Estimated by a model fitted to DFT

ML-predicted r2SCAN+rVV10 gives a film of Cmcm CaAg (111) on C2/m Ga2O3 (100) (remark: this method failed a lab check: work of separation) an interfacial work of separation of 1.09 J m⁻².
ML-predicted r2SCAN+rVV10 predicts that a film of P-6m2 GaSe (0001) on C2/c LuNbO4 (110) has an interfacial work of separation of 0.38 J m⁻².
ML-predicted r2SCAN+rVV10 gives a film of I4/mmm TaNi2 (112) on I4/mmm In (110) an interfacial work of separation of 2.88 J m⁻².
ML-predicted r2SCAN+rVV10 predicts that Fd-3m LaPt2(100) on Fd-3m ZnAl2O4(100) (remark: this method failed a lab check: work of separation) has an interfacial work of separation of 3.08 J m⁻².
ML-predicted r2SCAN+rVV10 predicts that a film of P4/mmm FePt (101) on P212121 Ag2GeO3 (001) (remark: this method failed a lab check: work of separation) has an interfacial work of separation of 2.17 J m⁻².
ML-predicted r2SCAN+rVV10 predicts that Mo (110) deposited on Y-terminated aluminium diboride-structured YB2 (0001) (remark: this method has passed no lab check, and failed one on pairs that react) has an interfacial work of separation of 3.19 J m⁻².
ML-predicted r2SCAN+rVV10 predicts that a film of R-3m KPrS2 (0001) on R-3m Bi2Te3 (0001) has an interfacial work of separation of 0.31 J m⁻².
ML-predicted r2SCAN+rVV10 gives a film of Pnma Ni2Si (100) on Pmn21 Ag3PSe4 (110) (remark: this method failed a lab check: work of separation) an interfacial work of separation of 1.69 J m⁻².
ML-predicted r2SCAN+rVV10 gives a film of P63/mmc Ti (10-10) on F-43m BeS (110) (remark: this method failed a lab check: work of separation) an interfacial work of separation of 2.05 J m⁻².
ML-predicted r2SCAN+rVV10 gives Pm-3m TiTc(100) on Pnma TiSi(110) an interfacial work of separation of 4.86 J m⁻².
ML-predicted r2SCAN+rVV10 predicts that Fm-3m Au(100) on P6/mmm NbB2(10-11) has an interfacial work of separation of 2.63 J m⁻².
ML-predicted r2SCAN+rVV10 predicts that a film of Fm-3m NdS (100) on Pm-3m MgAg (100) has an interfacial work of separation of 1.08 J m⁻².
ML-predicted r2SCAN+rVV10 gives Pbcn W2C(010) on Pm-3m YPd3(111) an interfacial work of separation of 3.89 J m⁻².
ML-predicted r2SCAN+rVV10 gives Rh (111) deposited on caesium chloride-structured RuSi (110) (remark: this method has passed no lab check, and failed one on pairs that react) an interfacial work of separation of 4.61 J m⁻².
ML-predicted r2SCAN+rVV10 predicts that a film of P4mm BaTiO3 (100) on P21/c ZnAs2 (100) has an interfacial work of separation of 0.56 J m⁻².
ML-predicted r2SCAN+rVV10 gives a film of P-6m2 MoC (10-11) on P63mc CdSe (11-20) (remark: this method failed a lab check: work of separation) an interfacial work of separation of 1.58 J m⁻².
ML-predicted r2SCAN+rVV10 predicts that Fm-3m Pt(100) on P63mc MgTe(10-10) (remark: this method failed a lab check: work of separation) has an interfacial work of separation of 2.14 J m⁻².
ML-predicted r2SCAN+rVV10 gives In (101) deposited on molybdenum disilicide-structured WSi2 (101) (remark: this method has passed no lab check, and failed one on pairs that react) an interfacial work of separation of 1.71 J m⁻².
ML-predicted r2SCAN+rVV10 gives I4/mmm TiAl3(112) on Fm-3m LiBr(110) (remark: this method failed a lab check: work of separation) an interfacial work of separation of 0.44 J m⁻².
ML-predicted r2SCAN+rVV10 gives a film of Pbcn W2C (010) on P63/mmc NiSb (10-10) an interfacial work of separation of 2.47 J m⁻².
ML-predicted r2SCAN+rVV10 predicts that a film of Pnma SrIn2O4 (001) on I4/mmm Bi2O2Te (101) has an interfacial work of separation of 0.76 J m⁻².
ML-predicted r2SCAN+rVV10 gives a film of P-4m2 HgCdTe2 (100) [zincblende (110)] on Fm-3m K2S (110) an interfacial work of separation of 0.39 J m⁻².
ML-predicted r2SCAN+rVV10 gives a film of Fm-3m Au (111) on I-4 Ni3P (101) an interfacial work of separation of 2.42 J m⁻².
ML-predicted r2SCAN+rVV10 predicts that a film of Pbam Y4C5 (010) on F-43m TbNiSb (110) (remark: this method failed a lab check: work of separation) has an interfacial work of separation of 2.33 J m⁻².